# Estimates from a network trained on simulations for materials that may not exist (not first-principles results)

compound	symmetry	case	theory	result
Co8Mn	No. 139	(301) face	ML-RPBE	adsorption energy of C by RPBE 1.74 eV
Ir2Tm2O7	No. 227	(111) face	an ML model of the study of adsorption in HSE06 (starting from r²SCAN's structures)	adsorption energy of OH by HSE06 -0.43 eV